Surrogate-model predictions

When the vanadium interstitial next to a fluorine substitutional on carbon in 4H-SiC is calculated with ML-predicted DFT-HSE06, the association energy for neutral defects (isolated defects minus complex) is 2.8 eV.
When a tantalum substitutional on gallium next to a hafnium substitutional on gallium in GaN is calculated with estimated DFT-HSE06, the association energy for E_F at the CBM (isolated defects minus complex) is 0.39 eV.
When a sodium substitutional on hafnium next to an aluminum substitutional on hafnium in ordered Hf0.5Zr0.5O2 (Pc) (an ordered alloy) is calculated with ML-predicted DFT-HSE06, the association energy for (Al_Hf–Na_Hf)^4- formed from Al_Hf^- + Na_Hf^3- (isolated defects minus complex) is -0.05 eV.
We ran surrogate DFT-HSE06 on a scandium substitutional on aluminum next to a carbon substitutional on oxygen in corundum (Al2O3) and found that its association energy for neutral defects (isolated defects minus complex) is 0.22 eV.
We ran ML-predicted DFT-HSE06 on a silicon substitutional on zirconium next to a molybdenum substitutional on zirconium in monoclinic ZrO2 and found that its association energy for E_F at the CBM (isolated defects minus complex) is -0.28 eV.
When the oxygen self-interstitial next to the nickel interstitial in monoclinic HfO2 is calculated with surrogate DFT-HSE06, the association energy for (Ni_i–O_i)^0 formed from Ni_i^2+ + O_i^2- (isolated defects minus complex) is 1.61 eV.
When Cl on Si's site next to interstitial Co in diamond cubic Si (Fd-3m) is calculated with surrogate DFT-HSE06, the association energy for E_F at midgap (isolated defects minus complex) is 0.59 eV.